A fitted model's guesses

Calculations on a-Ta0.68Al0.23Y0.09O2.18 with ML-r2SCAN+rVV10 (remark: a learned potential made the glass) yield an E_form of -3.14 eV atom⁻¹.
With ML-r2SCAN+D3, we obtain for a-As0.31Te0.31Ge0.2Si0.09Se0.09 (remark: a learned potential made the glass) an E_form of 0.04 eV atom⁻¹.
With ML-r²SCAN, we obtain for the (11-23) facet of C14 MgIr2 a work function φ of 4.53 eV.
Calculations on Rb2Sn3F12 [#84] with ML-r²SCAN yield a static relative permittivity of 10.1.
With ML-r2SCAN+rVV10, we obtain for amorphous Cr52Sr48 oxide (remark: a learned potential made the glass) a gravimetric density of 4.53 g/cm3.
With ML-r²SCAN, we obtain for Mg and Ca on each other's sites in CaMg5Sb4 [P-3m1] (charge: 0) a formation energy of a close antisite pair of 0.73 eV.
Calculations on PtWSe4 [#11] with ML-r2SCAN+rVV10 yield a plasma frequency of 1.28 eV.
With ML-r²SCAN, we obtain for Mg2Si3P6Pd18Rh2 [P-4] a modulus of elasticity in shear of 46.5 GPa.